Estimates for ideal, clean interfaces

monoclinic CuAl(001)/tetragonal TiAl₃(001) was studied in surrogate r2SCAN+rVV10, where its work of separation per unit area equals 3.12 J/m^2.
Within surrogate r2SCAN+rVV10, cubic CsPbCl₃(100)/rhombohedral CuAlO₂(01-12) is found to have a work of separation per unit area of 0.62 J/m^2.